Learned estimates of DFT results for materials that may not exist (not calculations):

1. Co(Br) alloy at 600 K: ML-r2SCAN free energy of grain boundary segregation -1.22 eV
2. CaHf₄O₉ (C2): ML-r2SCAN Tr(κ_L)/3 of the isotopically pure material at room temperature (BTE, r2SCAN functional) 4.4 W/m-K